The numbers that follow are not calculations or measurements: all are machine-learned estimates of what the specified method would give. Some random noise has been added.

What does ML-r2SCAN give for the dopant segregation energy (positive if the dopant prefers the semiconductor interior to every interface site) of interstitial N at an interface site in the HfGe/Si(111) stack (remark: an idealized interface)? -1.7 eV.
ML-HSE06 puts the pairwise binding energy for the first-neighbour pair formed by Cu substituting for Ge and a single Bi atom replacing Si in SiGe, ordered as zinc blende (the real alloy is random) (remark: all defects neutral) at 2.0 eV.
When the first-neighbour pair formed by H at an interstitial site and the Y-on-Zn substitution in ZnSe (F-43m) is treated with ML-HSE06, the neutral-pair binding energy (positive when the pair is more stable than its separate neutral parts) is 1.3 eV.
The ML-r2SCAN result for the relaxed separation energy per unit area of the Ni(111)/NiGe(210) (MnP structure) junction incorporating 6.0e14 atoms/cm² of Mg (remark: not checked against measurements) is 2.7 J/m².
For the pair stabilization energy (energy saved by combining two neutral defects into a neutral complex) for the Na_Si substitutional defect directly beside B occupying one Si site in Si, the ML-HSE06 value is 0.9 eV.
In this work, the dopant segregation energy (best interface site relative to the semiconductor interior, negative if the interface is preferred) for Ga occupying one Si site at the Si(111) face beneath a layer of TiNi2Ga (relaxed from COD 1522461) (remark: an idealized interface) at the ML-r2SCAN level is -1.1 eV.
Entry for LiCl(001) (rock salt structure) coated with Pt(001), with Cl at a dose of 1.4e15 cm^-2 at the boundary (remark: this method failed a lab check: a work of adhesion's change between two substrates): ML-r2SCAN+rVV10 work of separation = 0.3 J/m².
The ML-HSE06 pair stabilization energy (energy saved by combining two neutral defects into a neutral complex) for a pair of adjacent defects in Ge comprising Zn at an interstitial site and the S_Ge substitutional defect is 2.3 eV.
